Crystal, Functional, VBO (GaN relative to BaO2) [eV]
F-43m GaN(110) on I4/mmm BaO2(110), ML-r²SCAN+rVV10 with HSE06 band edges, 0.79